Machine-learning estimates, not calculations

1. Y3Al5O12, S on interstitial sites, q = -2, garnet: ML-estimated r2SCAN diffusion barrier 1.14 eV
2. GeO2, -6 state of Cd substituting Ge and migrating via a Ge vacancy, rutile: estimated r2SCAN energy barrier for diffusion (excluding formation) 2.41 eV
3. GaAs (space group F-43m), Sn migration by the interstitial mechanism, zinc-blende, charge +1: ML-r2SCAN diffusion barrier 1 eV
4. YOF, Pt interstitial carrying total charge +2, rhombohedral: estimated r2SCAN hopping barrier for long-range diffusion 2.08 eV
5. HfO2 (space group Pca21), +2 state of interstitially diffusing C, polar orthorhombic: ML-estimated r2SCAN energy barrier for diffusion (excluding formation) 1.05 eV
6. zinc-blende ZnTe, Pd atom at an interstitial site in the 0 charge state: ML-estimated HSE06 migration barrier 0.45 eV
7. Al2O3 (space group R-3c), migration of interstitial Cr, corundum, charge +1: ML-predicted r2SCAN hopping barrier for long-range diffusion 3.22 eV
8. SiC, Re on the Si site paired with a Si vacancy with charge 0, 3C: surrogate HSE06 migration barrier 4.91 eV
9. GaN (space group P63mc), Ag migration by the interstitial mechanism, wurtzite, charge +1: ML-predicted HSE06 migration barrier 0.78 eV
10. CaF2, S_F bound to a nearest-neighbour F vacancy in the -2 charge state, fluorite-type: ML-predicted HSE06 hopping barrier for long-range diffusion 3.03 eV
11. ZrSiO4 (space group I41/amd), interstitially diffusing Re with charge +3, zircon-type: ML-r2SCAN rate-limiting migration barrier 1.37 eV
12. NiSi (space group Pnma), Ni-site In with an adjacent Ni vacancy, orthorhombic: surrogate r2SCAN hopping barrier for long-range diffusion 2.56 eV